These calculated values have been blurred a little, so none is exact.

The entry for Fm-3m NdS(100) on F-43m BP(100) (remark: this method failed a lab check: a barrier's change between two metals on one substrate; 4f levels left out) records the approximate r²SCAN+rVV10 with HSE06 band edges n-type Schottky barrier as about 1.26 eV.
In approximate r2SCAN, the pair binding energy (Hf<sub>Al</sub><sup>0</sup> + Mg<sub>Al</sub><sup>-</sup> -> (Hf<sub>Al</sub>-Mg<sub>Al</sub>)<sup>-</sup>, > 0 is attractive) associated with Al-site Mg complexed with Al-site Hf in θ-alumina (#12) is about 0.43 eV.
The approximate HSE06 pair binding energy (neutral pair from neutral constituents, > 0 is attractive) for a vacancy of Ge next to a vacancy of Si in zinc-blende SiGe (F-43m, an ordered alloy) (remark: v_Ge–v_Si(0) can rearrange into a lower defect; v_Ge–v_Si can rearrange into a lower defect; v_Ge(0) can rearrange into a lower defect) is 1.83 eV.
Using approximate r2SCAN, we find that the free energy of solute segregation to grain boundaries for a solid solution of nickel in tantalum at a temperature of 700 K is -1.58 eV.
Within approximate HSE06 + SOC, the VBO (first layer relative to the second layer) for the In<sub>x</sub>Ga<sub>1−x</sub>P (x = 0.875)/In<sub>x</sub>Ga<sub>1−x</sub>As (x = 0.625) heterojunction, strained to InP (001) comes to -0.3 eV.
For the energy of the highest saddle point for an impurity jump for migration of the N<sub>O</sub>–v<sub>O</sub> pair in magnesium oxide (q = -1), the approximate r2SCAN value is 5.46 eV.
Within the approximate HSE06 approximation, the pair binding energy (Fermi level at the conduction band minimum, > 0 is attractive) for Ge on Zr's site next to a vacancy of Zr in monoclinic ZrO2 (P21/c) (remark: Ge_Zr–v_Zr(-6) may not be converged; v_Zr can rearrange into a lower defect) takes the value -0.99 eV.
